Rough figures, taken from calculations and perturbed at random

We ran approximate HSE06 on the Ba_Hf-In_Hf complex in monoclinic HfO2 (remark: the host may rearrange around Ba_Hf–In_Hf(0); the host may rearrange around Ba_Hf(0)) and found that its neutral-state association energy is 1.01 eV.
When a gold atom occupying a silicon site next to an extra, interstitial sodium atom in silicon is calculated with approximate HSE06, the transition level above valence band (0/-1) is 0.79 eV.